Compound  Theory  Dipole potential step across the interface [eV]
AlP(100)/hexagonal BN(0001) interface  ML-r2SCAN+rVV10  1.25
MgSb$_{2}$O$_{6}$(100)/BaSnO$_{3}$(100) interface  ML-r2SCAN+rVV10  1.95
P42/mnm MgF2(100) on Pna21 MgSiN2(010)  ML-r2SCAN+rVV10  0.82
Pnma CaSc2O4(101) on P63/mmc HoCuS(11-20), fit 3  ML-r2SCAN+rVV10  -0.95
hexagonal GaN(11$\bar{2}$0)/monoclinic HfZrO$_{4}$(001) [ferroelectric hafnia (100)] interface  ML-r2SCAN+rVV10  -0.43
trigonal La$_{2}$O$_{3}$(0001)/CuBSe$_{2}$(110) interface  ML-r2SCAN+rVV10  -1.00
Rb$_{2}$HgO$_{2}$(110)/Cs$_{2}$ZrCl$_{6}$(111) interface  ML-r2SCAN+rVV10  0.04
trigonal La$_{2}$O$_{3}$(01$\bar{1}$1)/Rb$_{2}$Te(111) interface  ML-r2SCAN+rVV10  0.87
TiO$_{2}$(100) [P4$_{2}$/mnm]/CaCl$_{2}$(010) interface  ML-r2SCAN+rVV10  -0.57
Cu$_{3}$Sn(001)/Zn$_{2}$SnO$_{4}$(010) [spinel (110)] interface  ML-r2SCAN+rVV10  -0.18
TaB$_{2}$(10$\bar{1}$2)/BeSe(110) interface  ML-r2SCAN+rVV10  -0.50
OsSi(100)/InGaO$_{3}$(10$\bar{1}$0) interface  ML-r2SCAN+rVV10  0.52
AgAlSe$_{2}$(101)/cubic CuI(100) interface  ML-r2SCAN+rVV10  -0.20
orthorhombic perovskite BaTiO$_{3}$(100)/Cu$_{2}$ZnSnS$_{4}$(001) interface, coincidence cell 2  ML-r2SCAN+rVV10  -0.20
P4/nmm PbBrF(001) on P63mc AlN(10-10)  ML-r2SCAN+rVV10  0.18
MgAl$_{2}$O$_{4}$(110)/LaTaO$_{4}$(100) interface  ML-r2SCAN+rVV10  1.04